Compound, Space group, Theory, Result
TaTi2Fe2Mo, R-3, ML-r²SCAN, C44 64.2 GPa
LiTlWO4, Cm, ML-r2SCAN shifted to the HSE06 gap, zero-frequency electronic birefringence Δn(0) 0.0248
Ba3Sr3Sc2In3Bi2, Cmmm, ML-r2SCAN+rVV10, lowest free-carrier plasma energy 0.64 eV
Zr5TiGa3Te6S6, P3m1, ML-r²SCAN, reflectivity at the dip 30.6 %